Estimates, from a fitted model

ML-estimated mean atomic volume [Å³]
KSi2Pb3As6O25 14.08
KH6N2O 10.05
Ni15Si4 10.77
Te4Ba9Br2O18 18.95
TeNiSb3 24.8
Cs2RbAuO2 27.8
SrAs2CuO7 13.51
orthorhombic Li2CoPClO4 [Pnma] 12.15
H12Au2C6O3Cl6 13.92
NaSn2P2 23.9
Cu3Ta0.9Nb0.1S4 20.1
Tl2Pr2P2HO10 14.35
Sm10Er9S27 22.5
Nd3Ni4Sn4 20.6
Cl4Sn 31.7
Rh3B5Pt9 12.42
Dy3Lu5Si3O18 12.58
Cd4Be3Ge3SeO12 13.61
tetragonal SrCl0.4Br1.6 [P42/mnm] 32.3
Cd2Se2In3H10N2 [Cmc21] 15.30
hexagonal SrInSn [P63/mmc] 30.7
LiGe2Fe 14.32
CaGeP2 22.4
SrMnSb3 27.9
H17Ir2C8BrN2O8 10.41
C4H8Br2NiO2 11.76
LiNd(WO4)2 12.75
tetragonal Nb3S [I-42m] 16.26
orthorhombic Cs2NiTe2 [Ibam] 40.7
AuBa4F6H6O2P 15.26
KSrSbS3 28.3
BaZr0.87Y0.13O2.95 15.00